ML-DFT (r2SCAN) predicts that AlBr$_9$Hf$_3$O$_3$Se$_2$ in No. 5 has a ΔE$_f$ of -1.88 eV per atom. ML-r2SCAN+rVV10 predicts that Ag$_2$HgK$_6$Na$_2$Sb$_4$ in No. 2 has a ΔE$_f$ of -0.49 eV per atom.